Provenance: each value below was estimated by a machine-learned model emulating the named method, and none was calculated or measured. Some random noise has been added.

With surrogate HSE06, the complex binding energy (sum of the two neutral formation energies minus that of the neutral pair) for vanadium at an interstitial site adjacent to interstitial B in silicon is 1.80 eV.
If surrogate HSE06 is used for a complex of one vacancy and one Si and two As on adjoining lattice sites in germanium, the resulting total binding energy (neutral cluster relative to all its separate neutral parts, positive if bound) is about 2.8 eV.
At the surrogate HSE06 level, the binding energy (cost of moving the two defects far apart, all species neutral) for the Ru_i defect as a nearest neighbour of the Li-on-Si substitution in SiGe is 3.0 eV.
Result for a single Mn interstitial trapped by a cluster of four Ga substituted next to a vacancy in Ge (remark: all defects neutral), surrogate HSE06 level, stepwise interstitial binding energy: 2.3 eV.
Our surrogate HSE06 estimate of the pairing energy (isolated neutral defects minus neutral pair, positive if bound) for a single Cl interstitial next to a single H interstitial in germanium is about 1.0 eV.
Our surrogate HSE06 estimate of the binding energy of the added interstitial for Mo at an interstitial site trapped by the vacancy-dopant cluster Be4V in Ge (remark: all defects neutral) is about 1.3 eV.
